Machine-learning estimates, not calculations

Compound  Space group  Case  Method  Remark  Result
carbon  Fd-3m, no. 227  substitutional Te atom adjacent to a substitutional Al atom  ML-predicted HSE  shallow levels aren't counted  (0/-) CTL below the CBM 0.93 eV
rutile titania  P4_2/mnm, no. 136  Be at an interstitial site adjacent to a Cl-for-O substitution  estimated HSE  -  binding energy for Cl_{O}[3+] + Be_{i}[2+] -> (Cl_{O}–Be_{i})[5+] (positive if bound) -0.13 eV
monoclinic gallium(III) oxide  -  Y-for-Ga substitution adjacent to a S-for-O substitution  ML-estimated HSE  shallow levels aren't counted  (4+/2+) CTL above the VBM 1.23 eV
α-quartz silicon dioxide  P3_221, no. 154  O interstitial adjacent to a Re-for-Si substitution  ML-predicted HSE  -  binding energy for Fermi energy at the conduction band edge (positive if bound) -0.15 eV
diamond cubic Si  Fd-3m  La on Si's site next to interstitial Cu  ML-predicted HSE  shallow levels aren't counted  (2+/+) CTL above the VBM 0.23 eV
4H-silicon carbide  -  H at an interstitial site adjacent to a Sb-for-Si substitution  ML-HSE  -  binding energy for neutral defects (positive if bound) 2.6 eV
β-Si3N4  P63/m  Be on Si's site next to interstitial Fe  estimated HSE  shallow levels aren't counted  (0/-) CTL above the VBM 2.16 eV
zinc-blende CdTe  F-43m  C on Te's site next to interstitial H  ML-estimated HSE  shallow levels aren't counted  (+/-) CTL above the VBM 0.21 eV
cubic gallium(III) phosphide  -  Na at an interstitial site adjacent to H at an interstitial site  ML-HSE  -  binding energy for H_{i}[+] + Na_{i}[+] -> (H_{i}–Na_{i})[2+] (positive if bound) -0.25 eV
rhombohedral perovskite LAO  -  C-for-O substitution adjacent to an As-for-Al substitution  surrogate HSE  shallow levels aren't counted  (6+/4+) CTL above the VBM 1.9 eV
HfO2  Pca21  Br on O's site next to Si on O's site  estimated HSE  -  binding energy for Br_{O}[+] + Si_{O}[6+] -> (Br_{O}–Si_{O})[7+] (positive if bound) -0.56 eV
wurtzite aluminum nitride  P6_3mc, no. 186  vacancy on the N sublattice adjacent to a Ga-for-N substitution  estimated HSE  -  binding energy for Fermi energy at mid-gap (positive if bound) 1.22 eV
wurtzite gallium(III) nitride  -  Li at an interstitial site adjacent to an O-for-N substitution  ML-estimated HSE  -  binding energy for Fermi energy at mid-gap (positive if bound) -0.55 eV
zincblende gallium(III) arsenide  -  Mn at an interstitial site adjacent to a La-for-Ga substitution  surrogate HSE  -  binding energy for La_{Ga}[0] + Mn_{i}[0] -> (La_{Ga}–Mn_{i})[0] (positive if bound) 0.16 eV
zincblende gallium antimonide  -  Ga antisite on the Sb site adjacent to a Ca-for-Ga substitution  ML-estimated HSE  shallow levels aren't counted  (0/-) CTL below the CBM 0.68 eV
wurtzite beryllia  -  Fe at an interstitial site adjacent to a vacancy on the O sublattice  ML-estimated HSE  shallow levels aren't counted  (4+/3+) CTL above the VBM 1.85 eV
ZnS  F-43m  Zr migration by the interstitial mechanism, zinc-blende, charge +1  surrogate r²SCAN  -  migration barrier 1.49 eV
theta-Al2O3  C2/m  Si on Al's site next to Ti on Al's site  ML-HSE  -  binding energy for Si_{Al}[+] + Ti_{Al}[+] -> (Si_{Al}–Ti_{Al})[2+] (positive if bound) -0.45 eV
hexagonal La2O3  P-3m1  N on O's site next to Sn on La's site  surrogate HSE  shallow levels aren't counted  (5+/4+) CTL above the VBM 1.49 eV
2H-tungsten disulphide  P6_3/mmc, no. 194  Te-for-S substitution adjacent to an I-for-S substitution  ML-estimated HSE  -  binding energy for Fermi energy at the conduction band edge (positive if bound) -0.12 eV
wurtzite ZnO  P63mc  Ag on Zn's site next to interstitial F  ML-estimated HSE  shallow levels aren't counted  (-/2-) CTL above the VBM 1.89 eV
fluorite calcium fluoride  -  Te-for-F substitution adjacent to a Ca antisite on the F site  estimated HSE  -  binding energy for Fermi energy at the conduction band edge (positive if bound) 0.9 eV
BN  F-43m  Al on B's site next to S on N's site  estimated HSE  -  binding energy for Al_{B}[0] + S_{N}[+] + 2 e⁻ -> (Al_{B}–S_{N})[-] (positive if bound) -0.63 eV
monoclinic zirconium dioxide  -  Ni at an interstitial site adjacent to a Ga-for-Zr substitution  ML-predicted HSE  shallow levels aren't counted  (2-/3-) CTL above the VBM 5.19 eV
2H-MoS2  P63/mmc  La on Mo's site next to Se on S's site  ML-HSE  -  binding energy for La_{Mo}[+] + Se_{S}[0] -> (La_{Mo}–Se_{S})[+] (positive if bound) 0.12 eV
InGaAs2  P-4m2, no. 115  Au interstitial migration, ordered zinc-blende, -1 charge state  surrogate r²SCAN  -  migration barrier 0.62 eV
rutile germania  -  vacancy on the Ge sublattice adjacent to a Se-for-O substitution  surrogate HSE  -  binding energy for Se_{O}[0] + V_{Ge}[-] -> (Se_{O}–V_{Ge})[-] (positive if bound) 4.21 eV
WSe2  P63/mmc  Cr migration by the interstitial mechanism, bulk 2H, charge 0  ML-r²SCAN  -  migration barrier 0.98 eV
IGZO  P2/m, no. 10  P-for-O substitution adjacent to a Ca-for-In substitution, ordered alloy phase  ML-estimated HSE  shallow levels aren't counted  (4+/2+) CTL above the VBM 1.49 eV
hafnium orthosilicate  I4_1/amd, no. 141  Lu interstitial migration, zircon-type, +3 charge state  ML-r²SCAN  -  migration barrier 1.38 eV
stannic oxide  P4_2/mnm, no. 136  C interstitial migration, rutile, +2 charge state  ML-r²SCAN  -  migration barrier 1.3 eV